A machine-learned model estimated all of the following values to approximate the stated functional; they are not calculations or measurements. Some random noise has been added.

The surrogate HSE06 data give the E$_{bind}$ for neutral pair from neutral constituents (isolated defects minus complex) for a pair made of Hf at an interstitial site and a Se-on-As substitution (Hf$_{\mathrm{i}}$–Se$_{\mathrm{As}}$) in GaAs (gallium(III) arsenide) as 0.1 eV.
Property: binding energy (positive if they attract) (between neutral defects); system: the (B<sub>Ga</sub>–N<sub>As</sub>) defect complex in zinc-blende GaAs (F-43m); surrogate HSE06 value: -0.19 eV.
System: a defect pair of substitutional S and substitutional Mo (SGe–MoGe) in α-germanium; functional: surrogate HSE06; association energy for neutral defects (positive means attraction): 2.06 eV.
When the Ru–Pd complex (Ru$_{i}$–Pd$_{Ge}$) in germanium is treated with surrogate HSE06, the binding energy E$_{b}$ (neutral defects, isolated defects minus complex) is 1.9 eV.
The surrogate r2SCAN result for the best-site segregation energy of the Ti/Si(110) heterointerface hosting B on a host lattice site (remark: an idealized interface) is -1.01 eV.
Using surrogate r2SCAN, we find that the relaxed work of adhesion for a layer of Pb(111) on a substrate of Ti-terminated Mn5Si3-type Ti5Si3(10-11) with 1.1e15 H atoms per square centimetre sandwiched between them (remark: not checked against measurements) is 0.7 J/m2.
In this work, the E_bind for neutral defects (positive = bound) for the Nb interstitial adjacent to Pd replacing Ge in zinc-blende Si0.5Ge0.5 (F-43m, No. 216, atomically ordered alloy) at the surrogate HSE06 level is about 1.8 eV.
For the F–Mn complex (F_i–Mn_i) in zinc-blende ZnTe, the binding energy of the complex (positive means attraction) for neutral defects expected from surrogate HSE06 is 1.7 eV.
Applied to Au on Ge's site next to interstitial Zr in zinc-blende SiGe (F-43m, an ordered alloy), surrogate HSE06 gives the pairing energy (energy released on pairing) for neutral pair from neutral constituents as 2.04 eV.
Question: For the Mg/SiGe(001) interface with an interstitial Hf atom (remark: an idealized interface), what is the segregation energy (dopant energy at the best interface site minus that inside the semiconductor) in surrogate r2SCAN? Answer: -2.3 eV.
Estimated dopant segregation energy for the Sb_Si substitutional defect placed at the CrGe (FeSi type)-on-Si(111) interface (remark: an idealized interface) (surrogate r2SCAN): about -0.30 eV.
The pairing energy (neutral defects, > 0 is attractive) for Y on Si's site next to interstitial Sc in diamond cubic Si (Fd-3m), according to surrogate HSE06, is about 2.5 eV.
For an interface between PdBi2 and SiGe(110) containing Ga at a site normally held by Si (remark: an idealized interface), surrogate r2SCAN gives the dopant segregation energy (positive if the dopant prefers the semiconductor interior to every interface site) as -0.5 eV.
Turning to tungsten substituting for germanium neighboring vanadium in an interstitial position in zinc-blende SiGe (ordered alloy), the surrogate HSE06 pair binding energy (neutral defects, > 0 is attractive) amounts to 2.3 eV.
Turning to a defect pair of a substitutional S dopant and a S interstitial defect in α-Ge, the surrogate HSE06 association energy (neutral defects, positive if bound) amounts to 1.4 eV.
